README: all listed values are machine-learned estimates of what the stated method would give and should not be cited as calculations or measurements. Some random noise has been added.

Note on the complex formed when the Pd_i defect joins the CV complex in Ge: incremental binding energy (separate cluster and interstitial minus the combined complex, all neutral) with estimated hybrid DFT (HSE06) is about 3.6 eV.
Evaluating the pair binding energy for neutral pair from neutral constituents (> 0 is attractive) for Be on Si's site next to H on Si's site in diamond cubic Si (Fd-3m) with estimated hybrid DFT (HSE06) gives 2.2 eV.
The predicted association energy (energy cost of separating the pair) for neutral defects for a defect pair of a substitutional lanthanum atom and the oxygen interstitial in α-germanium, using estimated hybrid DFT (HSE06), is about 1.6 eV.
We consider interstitial Li next to interstitial Ru in zinc-blende SiGe (F-43m, an ordered alloy), for which the estimated hybrid DFT (HSE06) binding energy (positive if they attract) (between neutral defects) is 0.8 eV.
With the estimated hybrid DFT (HSE06) functional, the binding energy of the added interstitial for interstitial vanadium trapped by a monovacancy with two Si substituted in its first shell in diamond-cubic germanium (Fd$\bar{3}$m) (remark: all defects neutral) works out to 3.98 eV.
The estimated hybrid DFT (HSE06) number for the Eb (neutral defects, positive = bound) of a complex of a substitutional sodium atom and a boron interstitial in Si is about 4.7 eV.
We report the estimated hybrid DFT (HSE06) binding energy (neutral defects, > 0 is attractive) for the (La_{Si}–Al_{i}) defect complex in zinc-blende SiGe (F-43m, compositionally ordered alloy) as 2.9 eV.
For the Cl-Pd pair (Cl_i–Pd_i) in Ge (germanium), we find the estimated hybrid DFT (HSE06) binding energy (positive if they attract) (between neutral defects) to be 0.7 eV.
